Neural-network predictions for materials that may not exist:

tetragonal K2PtCl4(001) grown on orthorhombic Y3TaO7(010) was studied in ML-r2SCAN+rVV10 (remark: this method failed a lab check), where its work of separation per unit area equals 0.66 J m⁻².
the Na$_{8}$HfSb$_{4}$(311) surface (Fd$\bar{3}$m) (from the bulk band edges) was studied in ML-HSE06 hybrid DFT, where its E$_{vac}$ − E$_{VBM}$ equals 3.54 eV.
amorphous B72C19H9 at 1.639 g/cm³ was studied in ML-r2SCAN+rVV10 (remark: a learned potential made the glass), where its E-modulus equals 149 GPa.
Sr$_{2}$Ta$_{3}$S$_{8}$ (C2/m) was studied in ML-HSE06 hybrid DFT, where its predicted energy band gap equals 0.20 eV.
the BaGeSe$_{2}$(001) surface (Pnma) (from the bulk band edges) was studied in ML-HSE06 hybrid DFT, where its E$_{vac}$ − E$_{VBM}$ equals 5.06 eV.
Within ML-HSE06+SOC, an In$_{x}$Al$_{1-x}$N (x = 0.1875)/Al$_{x}$Ga$_{1-x}$N (x = 0.375) heterostructure on GaN(0001) (remark: this method failed a lab check) is found to have a band offset CBM(Al$_{0.375}$Ga$_{0.625}$N) − CBM(In$_{0.1875}$Al$_{0.8125}$N) of 0.11 eV.
GaAs0.4375Sb0.5625/InAs on GaSb(001) was studied in ML-HSE06+SOC (remark: this method failed a lab check), where its band offset VBM(GaAs$_{0.4375}$Sb$_{0.5625}$) − VBM(InAs) equals 0.47 eV.
non-crystalline Ge$_{16}$Si$_{20}$Te$_{64}$ was studied in an ML model of a learned potential, where its mass per unit volume equals 4.63 g/cm3.
2L-VCl$_{3}$ was studied in ML-r2SCAN+rVV10 (remark: this method failed a lab check), where its separation energy per unit area equals 0.199 J m⁻².
β-Al1.5Ga0.5O3/β-AlGaO3 on β-AlIn0.25Ga0.75O3(−201) was studied in an ML model of a dielectric-dependent hybrid+SOC (remark: this method failed a lab check), where its band offset VBM(β-Al$_{1.5}$Ga$_{0.5}$O$_{3}$) − VBM(β-AlGaO$_{3}$) equals -0.19 eV.
Within ML-r2SCAN meta-GGA, CsAg2(OH)3 (P21/m) is found to have a high-frequency dielectric constant of 3.67.
Bi$_{2}$(SeO$_{4}$)(TeO$_{3}$)$_{2}$ (C2/c) was studied in ML-r2SCAN meta-GGA (remark: without LO-TO splitting), where its ω$_{max}$(Γ) equals 889 cm-1.
Within ML-r2SCAN meta-GGA, AuCu3 on Si(111), with segregated C is found to have an interfacial energy γ of 0.95 J m⁻².
Within ML-HSE06 hybrid DFT, the BaBr$_{2}$(100) surface (Pnma) (from the bulk band edges) is found to have an E$_{vac}$ − E$_{VBM}$ of 7.73 eV.
the BeSiP$_{2}$(010) surface (Pna2$_{1}$) was studied in ML-r2SCAN meta-GGA, where its E$_{vac}$ − E$_{VBM}$ equals 5.70 eV.
the YPd$_{4}$Ga$_{6}$(11$\bar{2}$0) surface (P$\bar{6}$m2) was studied in ML-r2SCAN meta-GGA, where its WF equals 4.35 eV.
Within ML-r2SCAN+rVV10, Y6Ge2PTe3 (C2/m) is found to have a shear modulus of 47.3 GPa.
Within ML-r2SCAN meta-GGA, crystalline Ti$_{3}$NbC$_{4}$ in contact with a-ZrO$_{2}$, interfacial oxygen 4.5 nm⁻² (remark: a learned potential made the glass) is found to have an unrelaxed work of separation of 3.94 J m⁻².
a-Ta$_{62}$Ir$_{13}$B$_{25}$ was studied in ML-r2SCAN meta-GGA (remark: a learned potential made the glass), where its formation energy per atom (E$_{form}$) equals -0.27 eV per atom.
Within ML-DD-RSH-CAM, an O interstitial in SrMgGeO$_{4}$ (Cm) (remark: further charges may be stable) is found to have a charge-state transition level (1+/0) referenced to the VBM of 2.61 eV.
Within ML-r2SCAN+D3, non-crystalline Ge$_{4}$As$_{43}$Sb$_{11}$S$_{42}$ (remark: a learned potential made the glass) is found to have a formation energy per atom (ΔE$_{f}$) of -0.05 eV per atom.
Within ML-r2SCAN meta-GGA, the Cu host with Sc solute at T = 700 K is found to have a free energy change per solute atom on segregation from the bulk to grain boundaries of -0.80 eV.
Within ML-HSE06 hybrid DFT, substitutional N on the O site in Mg$_{2}$BeO$_{3}$ (Cmc2$_{1}$) (remark: further charges may be stable) is found to have a charge-state transition level (0/1−) referenced to the VBM of 2.69 eV.
the Pd$_{5}$ZnAl$_{2}$(010) surface (Pbam) was studied in ML-r2SCAN meta-GGA, where its WF equals 4.37 eV.
Within ML-r2SCAN with HSE06 band edges, the H interstitial in BaSbO$_{2}$Cl (Cmcm) (at the chemical potential limit most favorable to the defect) (remark: further charges may be stable) is found to have a midgap formation energy of 1.44 eV.
Ca$_{3}$Ni$_{4}$O$_{8}$ (Cmcm) was studied in ML-r2SCAN meta-GGA, where its shear modulus equals 71 GPa.
Within ML-r2SCAN+U, CaBiF$_{6}$ (R$\bar{3}$) (calculated at 300 K) is found to have a phonon thermal conductivity of the isotopically pure crystal of 1.28 W/(m·K).
The (120) surface of RhPd4In2Ge (Pbam) was studied in ML-r2SCAN+rVV10, where its WF equals 4.68 eV.
a Ge/Si$_{1-x}$Ge$_{x}$ (x = 0.625) heterostructure on Si$_{0.75}$Ge$_{0.25}$(001) was studied in ML-HSE06+SOC (remark: this method failed a lab check), where its band offset CBM(Si$_{0.375}$Ge$_{0.625}$) − CBM(Ge) equals -0.16 eV.
Within ML-HSE06+SOC, a Si$_{1-x}$Ge$_{x}$ (x = 0.375)/Si$_{1-x}$Ge$_{x}$ (x = 0.5) heterostructure on Si(110) (remark: this method failed a lab check) is found to have a band offset VBM(Si$_{0.625}$Ge$_{0.375}$) − VBM(Si$_{0.5}$Ge$_{0.5}$) of -0.13 eV.
La$_{10}$Bi$_{8}$O$_{27}$ (P1) was studied in ML-r2SCANh, where its high-frequency dielectric constant equals 4.34.
an ErAu$_{2}$ contact on 6H-SiC(0001) was studied in ML-r2SCAN with HSE06 band edges (remark: this method failed a lab check; 4f levels left out), where its electron barrier height equals 1.24 eV.